A fitted model's guesses (not simulated directly).

At the ML-r²SCAN+rVV10 level, amorphous B37In32Nb22W9 oxide (remark: a learned potential made the glass) shows a formation energy of -2.37 eV/atom. At the ML-r²SCAN+rVV10 level, a-Ta–Zr–O (19.8 at.% Ta, 10.2 at.% Zr and 70 at.% O) (remark: a learned potential made the glass) shows a formation energy of -3.22 eV/atom.